P6/mmm TiB2(10-11) on P2/c MgWO4(010) by ML-r2SCAN+rVV10 with HSE06 band edges (remark: this method failed a lab check) -> Schottky barrier Φ$_{n}$ 0.50 eV
junction between GaN and In$_{0.0625}$Al$_{0.0625}$Ga$_{0.875}$N on ZnO(0001) by ML-HSE06+SOC (remark: this method failed a lab check) -> barrier height for holes going from GaN to In$_{0.0625}$Al$_{0.0625}$Ga$_{0.875}$N 0.01 eV
KCl(100) [Fm$\bar{3}$m] covered by GaGeTe(0001) [R$\bar{3}$m] by ML-r2SCAN+rVV10 with HSE06 band edges -> barrier height for holes going from GaGeTe to KCl 2.64 eV
Si(001)/YPd$_{3}$ interface by ML-r²SCAN -> areal energy density of the interface -0.04 J/m^2
SrPt$_{2}$Ga (Fm$\bar{3}$m), neutral V$_{Sr}$ center, strontium-rich environment by ML-r²SCAN -> formation energy 1.37 eV
CsAsH$_{2}$ (Pmc2$_{1}$) by ML-r2SCAN+rVV10 -> effective mass of electrons 0.47 m_e
AgInTeSe (Cc), Ni$_{In}$ center by ML-DD-RSH-CAM (remark: further charges may be stable) -> charge-state transition level (0/-) referenced to the VBM 0.14 eV
V5Nb4Mn (P4/mmm), Nb and V on each other's sites, charge: 0 by ML-r²SCAN -> antisite pair formation energy (nearby sites) 0.08 eV